Machine-learning estimates, not calculations

- InTe (100) (Fm3̄m)/TiO₂ (110) (P4₂/mnm) interface: ML-r2SCAN+rVV10 (remark: this method failed a lab check: work of separation) separation work 0.5 J/m²
- AlSb (111)B (F4̄3m)/CaI₂ (0001) (P3̄m1) interface: ML-r2SCAN+rVV10 separation work 0.2 J/m²
- Ga₂AsP (001) (P4̄m2) [zincblende (100)]/ZnS (110) (F4̄3m) interface: ML-r2SCAN+rVV10 separation work 0.7 J/m²
- SnF₄ (001) (I4/mmm)/Ba₃In₂O₆ (001) (I4/mmm) interface: ML-r2SCAN+rVV10 separation work 0.3 J/m²
- Ni₂Si (001) (Pnma)/Pd₂Si (112̄1) (P6̄2m) interface: ML-r2SCAN+rVV10 separation work 3.1 J/m²
- Co₂FeAl (110) (Fm3̄m)/YSF (101̄0) (P6₃/mmc) interface: ML-r2SCAN+rVV10 (remark: this method failed a lab check: work of separation) separation work 1.4 J/m²
- I4/mmm Pa(110) on Fm-3m Cs2PtCl6(111): ML-r2SCAN+rVV10 (remark: this method failed a lab check: work of separation) separation work 1.7 J/m²
- Co₂MnSi (110) (Fm3̄m)/CsS (011) (Immm) interface: ML-r2SCAN+rVV10 (remark: this method failed a lab check: work of separation) separation work 0.6 J/m²
- P4/mmm CoPt(101) on Pmn21 WTe2(001): ML-r2SCAN+rVV10 separation work 1.2 J/m²
- Bi₂Ru₂O₇ (100) (Fd3̄m)/Sr₃SiO (010) (Pnma) interface: ML-r2SCAN+rVV10 (remark: this method failed a lab check: work of separation) separation work 2.6 J/m²
- Pbam Ru5Si3(010) on P-3m1 Ni2In3(01-11): ML-r2SCAN+rVV10 separation work 2.9 J/m²
- NbC (100) (Fm3̄m)/RuAl (110) (Pm3̄m) interface: ML-r2SCAN+rVV10 separation work 3.2 J/m²